Estimated by a model fitted to DFT

We ran estimated HSE06 on substitutional Zr on the O sublattice beside Y substituting for Zr in monoclinic ZrO2 (remark: shallow levels aren't counted) and found that its (+1/0) level measured from the valence band maximum is 3.79 eV.
We ran ML-predicted HSE06 on the nearest-neighbour pair of the As_N substitutional defect and the Fe_Al substitutional defect in wurtzite AlN (remark: shallow levels aren't counted) and found that its E(+4/+3) − E_VBM is 0.09 eV.
We ran estimated HSE06 on P on Si's site next to a vacancy of Si in 4H-SiC and found that its binding energy (positive if they attract) (Fermi level at the valence band's top) is 0.03 eV.
We ran surrogate HSE06 on the Mo-on-C substitution adjacent to C at an interstitial site in diamond (C) and found that its binding energy (positive if they attract) (Fermi level at mid-gap) is 4.41 eV.
When F at an interstitial site immediately neighbouring Na occupying one In site in InGaZnO4 (P2/m) (an ordered alloy) is calculated with surrogate HSE06, the binding energy (positive if they attract) (Na_In(-2) + F_i(0) → Na_In–F_i(-2)) is 0.79 eV.
We ran estimated HSE06 on B at a Be site paired with Nb substituting for Be in wurtzite BeO (P63mc) (remark: shallow levels aren't counted) and found that its +4/+3 ionization level above the VBM is 1.85 eV.
When mobile interstitial Si in charge state 0 in ZnO (P63mc) (wurtzite) is calculated with estimated HSE06, the rate-limiting migration barrier is 0.98 eV.
We ran ML-predicted HSE06 on a nearest-neighbor pair of Cl at an O site and Cl at an O site in bixbyite In2O3 (Ia-3) and found that its binding energy with pair and constituents neutral is -0.29 eV.
We ran ML-HSE06 on B replacing a Hf atom paired with Mg replacing a Hf atom in monoclinic HfO2 (remark: shallow levels aren't counted) and found that its +1/0 thermodynamic level below the CBM is 4.92 eV.
We ran ML-predicted HSE06 on C on Se's site next to N on Se's site in zinc-blende ZnSe (remark: shallow levels aren't counted) and found that its -1/-2 charge-state transition energy above the VBM is 1.11 eV.
When Si on Ge's site next to interstitial Cl in Ge-I is calculated with ML-HSE06 (remark: shallow levels aren't counted), the +1/0 level, VBM-referenced is 0.7 eV.
When B at a site normally held by Ga and Li on the Ga sublattice side by side in zinc-blende GaAs is calculated with ML-estimated HSE06, the Fermi-level-dependent binding energy at the conduction band's bottom is 0.05 eV.
We ran ML-estimated HSE06 on a nearest-neighbor pair of interstitial Cl and a Mg_La substitution in hexagonal La2O3 (P-3m1) (remark: shallow levels aren't counted) and found that its energy of the -1/-2 transition above the valence band top is 2.87 eV.
When La on Zr's site next to interstitial Be in HfZrO4 (Pc) (an ordered alloy) is calculated with ML-HSE06, the binding energy (positive if they attract) (between neutral defects) is 3.56 eV.
We ran ML-HSE06 on Si occupying one Sn site with interstitial Cl as its nearest neighbour in rutile SnO2 and found that its binding energy of the +1 complex is 0.78 eV.
When a complex of a V_O vacancy and a Na atom at an interstitial site in rutile TiO2 is calculated with ML-predicted HSE06 (remark: shallow levels aren't counted), the ε(+3/+1) − E_V is 3.03 eV.
When a nearest-neighbor pair of Nb on the Ge site and La on the Ge site in rutile GeO2 is calculated with surrogate HSE06, the pair binding energy at total charge +1 is 0.43 eV.
When Nb substituting for In paired with the O_P substitutional defect at nearest-neighbour distance in zinc-blende InP is calculated with estimated HSE06, the pair binding energy (Nb_In(0) + O_P(+1) → Nb_In–O_P(+1)) is 0.68 eV.
When the C_Al-Li_Al pair in sapphire (Al2O3) is calculated with ML-HSE06 (remark: shallow levels aren't counted), the charge transition level (+3/+2) below the conduction band minimum is 7.92 eV.
When a single Pt atom replacing Si directly beside a single Al atom replacing Ge in zinc-blende SiGe (an ordered alloy) is calculated with ML-predicted HSE06, the binding energy of the 0 complex is 0.69 eV.
When interstitial Hf diffusion in YF3 (Pnma) (orthorhombic, charge 0) is calculated with surrogate r2SCAN, the diffusion barrier is 1.08 eV.
We ran surrogate HSE06 on Sn on Ca's site next to interstitial H in fluorite CaF2 (remark: shallow levels aren't counted) and found that its transition level above valence band (+1/-1) is 6.39 eV.
We ran ML-r2SCAN on the Cu interstitial with charge +1 in Sc2O3 (bixbyite) and found that its long-range migration barrier is 1.07 eV.
We ran ML-estimated HSE06 on P in place of one Ga atom next to a N interstitial in monoclinic Ga2O3 and found that its fixed-charge binding energy (q = -1) is 1.24 eV.
We ran surrogate HSE06 on a nearest-neighbor pair of a Mn interstitial and interstitial C in diamond cubic Si (Fd-3m) and found that its complex binding energy with E_F at the conduction band's bottom is 2.23 eV.
We ran ML-predicted HSE06 on the nearest-neighbour pair of F at a site normally held by S and one Se atom in place of a host S atom in bulk 2H-WS2 and found that its binding energy at E_F = mid-gap is 0.09 eV.
We ran ML-estimated HSE06 on interstitial iron diffusion in SnO (P4/nmm) (tetragonal, charge +1) and found that its migration enthalpy is 0.47 eV.
We ran estimated HSE06 on In replacing a Si atom next to Y in place of one Hf atom in hafnon (HfSiO4) and found that its fixed-charge binding energy (q = 0) is 0.54 eV.
We ran ML-hybrid DFT (HSE06) on a defect pair of a C dopant on a Si site and a vanadium interstitial in tetragonal ZrSiO4 (#141) and found that its pair binding energy for (C_Si-vanadium_i)²⁻ from C_Si²⁻ + vanadium_i⁰ (> 0 is attractive) is 2.45 eV.
When the first-neighbour pair formed by the B_Ga substitutional defect and substitutional B on the Ga site in wurtzite GaN (P63mc) is calculated with ML-estimated HSE06, the binding energy (Fermi level at the valence band's top) is 0.47 eV.
When diffusion of interstitial vanadium in gallium antimonide (q = 0) is calculated with surrogate r²SCAN, the migration barrier is 0.82 eV.
We ran surrogate HSE06 on interstitial F next to interstitial C in MgO (Fm-3m) (remark: shallow levels aren't counted) and found that its transition level below conduction band (0/-1) is 2.68 eV.